Q: What does ML-r²SCAN+rVV10 give for ML MoSi$_2$N$_4$ on a NbN(100) electrode?
A: The unrelaxed work of separation is 0.66 J/m².

Task: estimate the ML-r²SCAN+rVV10 result for ML SnS$_2$ on a TiS$_2$ electrode.
Answer: unrelaxed work of separation 0.23 J/m²

Q: What does ML-r²SCAN+rVV10 give for monolayer InSe on TaN(100)?
A: The unrelaxed work of separation is 2.59 J/m².

Task: estimate the ML-r²SCAN+rVV10 result for monolayer Bi2Te3 on Zn(10-10).
Answer: unrelaxed work of separation 0.42 J/m²

Task: estimate the ML-r²SCAN+rVV10 result for ML SnO on a Sb(0001) electrode.
Answer: unrelaxed work of separation 0.24 J/m²

Q: What does ML-r²SCAN+rVV10 give for ML HfS$_2$ on a Re(10-10) electrode?
A: The unrelaxed work of separation is 2.18 J/m².

Q: What does ML-r²SCAN+rVV10 give for ML SnS on a Ta(111) electrode?
A: The unrelaxed work of separation is 5.29 J/m².

Q: What does ML-r²SCAN+rVV10 give for ML HfS$_2$ on a Ta(110) electrode?
A: The unrelaxed work of separation is 2.54 J/m².

Task: estimate the ML-r²SCAN+rVV10 result for ML ZrS$_3$ on a Sc(0001) electrode.
Answer: unrelaxed work of separation 6.32 J/m²

Task: estimate the ML-r²SCAN+rVV10 result for ML SnS on a Pd(100) electrode.
Answer: unrelaxed work of separation 2.48 J/m²

Task: estimate the ML-r²SCAN+rVV10 result for monolayer PdSe2 on Cu(100).
Answer: unrelaxed work of separation 2.01 J/m²

Q: What does ML-r²SCAN+rVV10 give for ML GaSe on a RhTe$_2$ electrode?
A: The unrelaxed work of separation is 0.26 J/m².

Task: estimate the ML-r²SCAN+rVV10 result for ML ZrSe$_2$ on an Ir(111) electrode.
Answer: unrelaxed work of separation 1.40 J/m²

Q: What does ML-r²SCAN+rVV10 give for ML BiOCl on a Ru(11-20) electrode?
A: The unrelaxed work of separation is 0.87 J/m².

Task: estimate the ML-r²SCAN+rVV10 result for ML GaSe on a ZrSiS electrode.
Answer: unrelaxed work of separation 0.27 J/m²

Task: estimate the ML-r²SCAN+rVV10 result for ML BiOBr on a NiTe$_2$ electrode.
Answer: unrelaxed work of separation 0.24 J/m²

Task: estimate the ML-r²SCAN+rVV10 result for ML SnS on a Ca$_2$N electrode.
Answer: unrelaxed work of separation 2.32 J/m²

Q: What does ML-r²SCAN+rVV10 give for ML Bi$_2$Te$_3$ on an AuIn$_2$(111) electrode?
A: The unrelaxed work of separation is 0.49 J/m².

Task: estimate the ML-r²SCAN+rVV10 result for ML SnO on a Cu(110) electrode.
Answer: unrelaxed work of separation 1.23 J/m²

Task: estimate the ML-r²SCAN+rVV10 result for ML WSi$_2$N$_4$ on a Ta(111) electrode.
Answer: unrelaxed work of separation 0.53 J/m²

Q: What does ML-r²SCAN+rVV10 give for ML WSi$_2$N$_4$ on a Zr(0001) electrode?
A: The unrelaxed work of separation is 0.79 J/m².

Task: estimate the ML-r²SCAN+rVV10 result for monolayer MoSSe (S side down) on Sc(10-10).
Answer: unrelaxed work of separation 4.03 J/m²

Q: What does ML-r²SCAN+rVV10 give for monolayer PtS2 on Sc(0001)?
A: The unrelaxed work of separation is 5.45 J/m².

Task: estimate the ML-r²SCAN+rVV10 result for ML ZrS$_3$ on a TiSe$_2$ electrode.
Answer: unrelaxed work of separation 0.28 J/m²

Q: What does ML-r²SCAN+rVV10 give for ML GeS on a Nb$_2$CS$_2$ electrode?
A: The unrelaxed work of separation is 0.35 J/m².

Q: What does ML-r²SCAN+rVV10 give for ML MoSe$_2$ on a Hf(0001) electrode?
A: The unrelaxed work of separation is 2.11 J/m².

Q: What does ML-r²SCAN+rVV10 give for ML PtS$_2$ on a Hf(0001) electrode?
A: The unrelaxed work of separation is 4.92 J/m².

Task: estimate the ML-r²SCAN+rVV10 result for monolayer MoS2 on PdTe2.
Answer: unrelaxed work of separation 0.28 J/m²

Q: What does ML-r²SCAN+rVV10 give for ML arsenene on a Pb(111) electrode?
A: The unrelaxed work of separation is 0.41 J/m².

Task: estimate the ML-r²SCAN+rVV10 result for ML PdSe$_2$ on an IrO$_2$(110) electrode.
Answer: unrelaxed work of separation 1.06 J/m²

Q: What does ML-r²SCAN+rVV10 give for ML ZrS$_2$ on a Tl(10-10) electrode?
A: The unrelaxed work of separation is 0.56 J/m².